Properties predicted by machine learning (not simulated directly):

compound  theory  remark  energy of formation [eV atom⁻¹]
amorphous Al70Si17Sr7La6 oxide  ML-r2SCAN+rVV10  a learned potential made the glass  -3.23
amorphous Bi63Si37 oxide  ML-r2SCAN+rVV10  a learned potential made the glass  -2.01
a-Hf–B–Se (45 at.% Hf, 43 at.% B and 12 at.% Se)  ML-DFT (r2SCAN)  a learned potential made the glass  -0.66
Co–Hf–C metallic glass (46 at.% Co, 24 at.% Hf and 30 at.% C)  ML-DFT (r2SCAN)  a learned potential made the glass  -0.10
amorphous silicon-boron (55 at.% Si and 45 at.% B, 2.417 g/cc)  ML-r2SCAN+rVV10  a learned potential made the glass  0.31
a-Sn–Ge–As–Te (21 at.% Sn, 36 at.% Ge, 13 at.% As and 30 at.% Te)  ML-r2SCAN+rVV10  a learned potential made the glass  0.03
amorphous Mo60B37C3  ML-DFT (r2SCAN)  a learned potential made the glass  -0.06
a-Ta0.73Bi0.17Ti0.1Ox  ML-r2SCAN+rVV10  a learned potential made the glass  -2.85